ML-r2SCAN+rVV10 gives the Al$_2$Ge$_2$O$_5$(OH)$_4$ bilayer (space group No. 1) (remark: this method failed a lab check) an ideal work of separation of 0.402 J m-2.